Task: estimate the ML-r²SCAN+rVV10 result for a-(HfO2)0.837(Al2O3)0.11(Sc2O3)0.052 (remark: a learned potential made the glass).
Answer: density 8.15 g/cm³